MgTi2N (P-3m1), neutral N vacancy, N-rich by ML-r2SCAN meta-GGA → unrelaxed defect formation energy 4.62 eV
BiCuOSe (P4/nmm), neutral O vacancy, O-rich by ML-r2SCAN meta-GGA → unrelaxed defect formation energy 3.89 eV
Mn3ZnN (Pm-3m, cubic), neutral vacant manganese site (Vac_{Mn}), Mn-rich by ML-r2SCAN meta-GGA → unrelaxed defect formation energy 1.28 eV
Sr3Ta2O8 (R-3m), neutral Ta vacancy, Ta-rich by ML-r2SCAN meta-GGA → unrelaxed defect formation energy 19.2 eV
TlSbOBr2Cl2 (C2), neutral Sb vacancy, Sb-rich by ML-r²SCAN+rVV10 → unrelaxed defect formation energy 8.7 eV
BaMgSi (P4/nmm, tetragonal), neutral vacant silicon site (Vac_{Si}), Si-rich by ML-r2SCAN meta-GGA → unrelaxed defect formation energy 2.44 eV
CaSc11Zn (C2/m, monoclinic), neutral vacant calcium site (Vac_{Ca}), Ca-rich by ML-r2SCAN meta-GGA → unrelaxed defect formation energy 2.16 eV
Pd2Mg (Pnma, orthorhombic), neutral vacant magnesium site (Vac_{Mg}), Mg-rich by ML-r2SCAN meta-GGA → unrelaxed defect formation energy 3.17 eV